# Neural-network predictions for possibly hypothetical materials (not calculations)

ML-r²SCAN with HSE06 band edges run on Eu on top of AlN(000-1) (remark: this method failed a lab check) finished: n-type Schottky barrier = 2.74 eV
ML-r²SCAN+U+rVV10 run on Au13O7 [C2/m] finished: modulus of elasticity in shear = 12.2 GPa
ML-r²SCAN run on Ca3Al3TaC2O14 [#150], neutral Ca vacancy defect, Ca-rich regime finished: formation enthalpy = 11.01 eV
ML-r²SCAN with HSE06 band edges run on Mo3Si on GaN(0001) (remark: this method failed a lab check) finished: n-type Schottky barrier = 0.92 eV
ML-r²SCAN+rVV10 with HSE06 band edges run on orthorhombic P2O5(100) covered by tetragonal MnPd(001) (remark: this method failed a lab check) finished: n-type Schottky barrier = 1.05 eV
ML-r²SCAN+rVV10 run on hexagonal Nb5N6(10-10)/cubic Ge(111), lattice match 2 (remark: this method failed a lab check) finished: work of interfacial separation = 2.57 J/m^2
ML-r²SCAN with HSE06's shift run on Te44S25In25Ge6 glass (remark: a learned potential made the glass; this method failed a lab check) finished: estimated Tauc gap energy ET = 0.88 eV
ML-HSE run on Na2SiS3 [#35] finished: estimated bandgap energy = 4.05 eV
ML-r²SCAN run on La2RhIr3As4 [P-4m2], (001) surface finished: work function φ = 4.06 eV
ML-HSE run on CsRbSiOSeS [#12] finished: estimated bandgap energy = 4.13 eV
ML-r²SCAN run on W3Ga [Pm-3n], Ga and W on each other's sites, charge: 0 finished: total energy change on exchanging the positions of two nearby atoms = 2.52 eV
ML-HSE06+SOC run on Al0.6875In0.3125Sb/In0.25Ga0.75As0.5Sb0.5, (110) orientation, at the in-plane lattice constant of In0.3125Ga0.6875Sb (remark: this method failed a lab check) finished: conduction band offset (In0.25Ga0.75As0.5Sb0.5 relative to In0.3125Al0.6875Sb) = -1.29 eV
ML-r²SCAN+rVV10 run on Co(0001) on WB(110) (α-MoB structure) (remark: this method failed a lab check) finished: work of separation (WoS) = 4.15 J/m^2
ML-r²SCAN+rVV10 with HSE06 band edges run on monoclinic PbTi3O7(001)/4H-CdBr2(0001) [4H polytype] interface finished: valence band offset (PbTi3O7 relative to CdBr2) = 1.14 eV
ML-r²SCAN run on AuGa2 on AlGaN2(10-10) finished: interface energy = 1.37 J/m^2
ML-r²SCAN+rVV10 with HSE06 band edges run on P4/mmm CoPt(100) on F-43m CdSe(110) (remark: this method failed a lab check) finished: n-type Schottky barrier = -0.10 eV
ML-r²SCAN run on Sc5PdH4 [P4/mmm] finished: ρ(300 K) = 33.8 micro-ohm cm
ML-r²SCAN+rVV10 run on Ag(111) on top of MgGa2O4(001) (spinel structure) (remark: this method failed a lab check) finished: work of separation (WoS) = 0.71 J/m^2
ML-r²SCAN run on crystalline W3Au/a-ZrO2 interface, with 4.5 O/nm² at the interface (remark: a learned potential made the glass) finished: unrelaxed interfacial separation energy per unit area = 3.14 J/m^2
ML-r²SCAN+rVV10 run on C11H16N2O4Ta [#4] finished: valence-band hole effective mass = 12.1 m_e
ML-r²SCAN+rVV10 run on Ag3Au3Mn2O8 [#160] finished: estimated bandgap energy = 0.17 eV
ML-r²SCAN run on LaPt5 on top of Si(110) finished: interface energy = -0.77 J/m^2
ML-r²SCAN run on Na2TiTeSe2 [C2/m], Te and Na on each other's sites, charge: 0 finished: total energy change on exchanging the positions of two nearby atoms = 2.63 eV
ML-r²SCAN run on NaY4B6 [P-6m2] finished: estimated bandgap energy = 0.00 eV